To the reader: each result here is what a machine-learned model estimates the named functional would give, not a calculation or measurement. Some random noise has been added.

The ML-predicted r2SCAN+rVV10 value of the interfacial work of separation (both surfaces relaxed, impurity retained by the one that binds it more strongly) for rock salt-type NaCl(110) covered first with B impurities at 9.1e14 cm⁻² and then with Pb(111) (remark: this method failed a lab check: a work of adhesion's change between two substrates) is 0.46 J/m².
ML-predicted r2SCAN | the Bi_Si substitutional defect at the boundary between Si(110) and a film of Ni2Ga3 (remark: an idealized interface) | bulk-to-interface segregation energy | about -1.3 eV
If ML-predicted r2SCAN is used for substitutional Se on the Si site at the boundary between Si(111) and a film of PdH (remark: an idealized interface), the resulting dopant segregation energy is about -1.70 eV.
The ML-predicted HSE06 full dissociation energy (cost of separating the cluster into a vacancy and individual dopants, all neutral) for the vacancy-dopant cluster GaBe3V in silicon is 5.6 eV.
The short answer is that the ML-predicted HSE06 binding energy (cost of moving the two defects far apart, all species neutral) for interstitial Ta adjacent to a single Se atom replacing O in HfSiO4 (I41/amd) is 1.1 eV.
The entry for O on the Si sublattice next to substitutional Br on the Ge site in SiGe, ordered as zinc blende (the real alloy is random) records the ML-predicted HSE06 defect-pair binding energy (all species neutral, positive for attraction) as about 2.7 eV.
Based on ML-predicted r2SCAN, the segregation energy (dopant energy at the best interface site minus that inside the semiconductor) for Al on a host lattice site at the interface of Pt2Ge (Fe2P type) on Ge(111) (remark: an idealized interface) is estimated at -1.16 eV.
We consider interstitial vanadium paired with Ge substituting for Zr at nearest-neighbour distance in monoclinic ZrO2, for which the ML-predicted HSE06 pair dissociation energy (energy needed to split the neutral pair into isolated neutral defects) is 2.7 eV.
Modelling a film of Ag(111) on Ti-ended Mn5Si3-type Ti5Si3(0001) with N impurities at 1.3e15 cm⁻² at the interface (remark: not checked against measurements) with ML-predicted r2SCAN, one finds that the work of separation is 0.7 J/m2.
The ML-predicted r2SCAN+rVV10 data give the relaxed work of adhesion for a layer of W(110) on a substrate of Ni2Si(210) (Co2Si structure) with B impurities at 2.4e14 cm⁻² sandwiched between them (remark: this method has passed no lab check, and failed one on pairs that react) as 4.6 J/m2.
In the ML-predicted r2SCAN description of the W(110)/Ni2Si(210) (Co2Si structure) stack with an amount of H equivalent to 0.89 ML between the layers (remark: not checked against measurements), the relaxed adhesion energy (work per area to split the interface, minimized over which surface keeps the impurity) is 1.7 J/m2.
